Surrogate-model predictions

With ML-predicted HSE06, we obtain for the Li–F complex (Li_Al–F_O) in rhombohedral LAO (R-3c) a binding energy (positive if they attract) (F_O(+1) + Li_Al(0) → F_O–Li_Al(+1)) of 0.65 eV.

With ML-HSE06, we obtain for Fe on Hf's site next to Ga on Hf's site in HfZrO4 (Pc) (an ordered alloy) a binding energy (positive if they attract) (Fe_Hf(-1) + Ga_Hf(-1) → Fe_Hf–Ga_Hf(-2)) of -0.05 eV.

With surrogate HSE06, we obtain for the Mn–C complex (Mn_i–C_Si) in diamond cubic silicon a binding energy (positive if they attract) (C_Si(0) + Mn_i(0) → C_Si–Mn_i(0)) of 0.19 eV.

With ML-estimated HSE06, we obtain for N on O's site next to Sn on Zn's site in wurtzite ZnO (P63mc) a binding energy (positive if they attract) (Fermi level at mid-gap) of 1.68 eV.

With surrogate HSE06, we obtain for vanadium in an interstitial position next to a P substitutional on C in 3C-silicon carbide (F-43m) a binding energy (positive if they attract) (P_C(+1) + vanadium_i(0) → P_C–vanadium_i(+1)) of 0.21 eV.

With ML-estimated HSE06, we obtain for As on N's site next to Hf on Ga's site in wurtzite GaN (P63mc) a binding energy (positive if they attract) (Fermi level at the conduction band's bottom) of -0.17 eV.

With ML-estimated HSE06, we obtain for the Li–C complex (Li_Be–C_Be) in wurtzite beryllium oxide a binding energy (positive if they attract) (C_Be(-4) + Li_Be(-1) → C_Be–Li_Be(-5)) of -1.72 eV.

Calculations on the Hf–Fe complex (Hf_In–Fe_In) in IGZO (P2/m) (ordered alloy) with ML-HSE06 yield a binding energy (positive if they attract) (between neutral defects) of 0.88 eV.